Predictions of a model fitted to DFT for materials that may not exist.

a-BiGeTe (atomic ratio Bi:Ge:Te = 20:46:34) by ML-r²SCAN (remark: a learned potential made the glass) → dielectric constant κ (static) 33.6